1. cubic Pb4SbTe3 [Pm-3m]: ML-r²SCAN+rVV10 real part ε1 of the complex permittivity for 633 nm light -10.8